Surrogate-model predictions

When interstitial Ag diffusion in GaN [P63mc] (wurtzite, charge +1) is calculated with ML-predicted r2SCAN, the kinetic barrier to long-range diffusion is 0.78 eV. We ran ML-HSE06 on Si in place of one Sn atom beside a B atom occupying a Sn site in rutile SnO2 (remark: shallow levels aren't counted) and found that its transition level above valence band (+2/+1) is 0.38 eV. When interstitial Ca atoms, q = +2 in ZrSiO4 (zircon-type) is calculated with ML-predicted HSE06, the migration barrier is 0.24 eV. When Ni migration by the vacancy mechanism in Ge [Fd-3m] (diamond-cubic, on Ge's site, paired with a vacancy of Ge, charge 0) is calculated with ML-estimated r2SCAN, the rate-limiting migration barrier is 1.05 eV. We ran estimated r2SCAN on La(i) carrying total charge +3 in BAs [F-43m] (zinc-blende) and found that its long-range migration barrier is 2.28 eV. When one Zr atom in an interstitial position in the first coordination shell of Ti substituting for Zr in monoclinic ZrO2 is calculated with ML-predicted HSE06 (remark: shallow levels aren't counted), the position of the -1/-2 level above the VBM is 5.12 eV. We ran ML-estimated HSE06 on a complex of Y at a site normally held by Al and Si on the N sublattice at nearest-neighbour separation in wurtzite AlN (remark: shallow levels aren't counted) and found that its +3/+2 charge-state transition energy above the VBM is 1.17 eV. When boron replacing a hafnium atom next to tin replacing a silicon atom in HfSiO4 [I41/amd] is calculated with ML-predicted HSE06 (remark: shallow levels aren't counted), the transition level above valence band (+2/+1) is 0.12 eV.